Co$_{2}$Ge$_{3}$ (space group P6$_{3}$/mmc, #194) by ML-r²SCAN → interband contribution to ε$_{2}$ at 0.75 eV 32.1